Please note that all values here are machine-learned estimates of the indicated method's results, not actual calculations or measurements. Some random noise has been added.

Applied to Br on Ge's site next to Cr on Ge's site in diamond-cubic Ge (Fd-3m), ML-estimated HSE06 gives the Eb for neutral pair from neutral constituents (energy released on pairing) as about 1.5 eV.
For substitutional Bi on the Si site at the interface of Si(110) with an overlayer of YPt$_2$ (remark: an idealized interface), the best-site segregation energy (interface minus semiconductor interior) at the ML-estimated r2SCAN level of theory is -1.33 eV.
Note on Pd(111) deposited over O at a coverage of 0.92 ML on TiN(110) (remark: this method has passed no lab check, and failed one on pairs that react): relaxed work of separation with ML-estimated r2SCAN+rVV10 is 1.0 J/m^2.
According to ML-estimated HSE06, the E_bind (neutral pair from neutral constituents, isolated defects minus complex) for a Hf vacancy defect next to interstitial Au in hafnium oxide (Pca21) equals 7.8 eV.
For the capture energy (drop in energy on adding one neutral interstitial to the neutral cluster) for the complex formed when one Hf atom in an interstitial position joins a vacancy with four Se on neighbouring lattice sites in Si, the ML-estimated HSE06 value is 1.16 eV.
Q: What is the ML-estimated r2SCAN work of separation (relaxed, with the impurity staying on whichever surface gives the lower energy) for an interface holding a sheet density of 1.1e15 B atoms per cm² between Mg(0001) and V-terminated V$_3$Si(001) (remark: not checked against measurements)? A: 2.09 J/m^2.
ML-estimated HSE06 pairing energy for neutral defects (energy cost of separating the pair) for a defect pair of substitutional N on the Sb site and substitutional vanadium on the Ga site in zinc-blende gallium antimonide (F4̄3m): 1.14 eV.
According to ML-estimated r2SCAN, the relaxed separation energy per unit area for an overlayer of Cr(110) on baddeleyite-type HfO$_2$(111) with F at an areal density of 14.4 nm^-2 at the buried interface (remark: not checked against measurements) equals about 0.0 J/m^2.
